Rough figures, taken from calculations and perturbed at random

{"formula": "diamond-cubic Ge", "sg": "Fd-3m", "case": "carbon atom occupying a germanium site next to an antimony atom occupying a germanium site", "xc": "approximate HSE06", "charge-neutral pair binding energy [eV]": -0.64}
{"formula": "B1 MgO", "case": "Ti on Mg's site next to a vacancy of Mg", "xc": "approximate HSE06", "transition level above valence band (+1/0) [eV]": 0.53}
{"formula": "monoclinic HfO2", "sg": "P21/c", "case": "silicon on the hafnium site paired with a W_Hf substitution", "xc": "approximate HSE06", "ε(+1/0) measured down from the conduction band edge [eV]": 2.04}
{"formula": "wurtzite ZnO", "case": "Al-on-Zn substitution directly beside an interstitial H atom", "xc": "approximate HSE06", "remark": "at or just beyond a band edge in HSE06", "location of ε(+2/0) above the valence band edge [eV]": 3.2}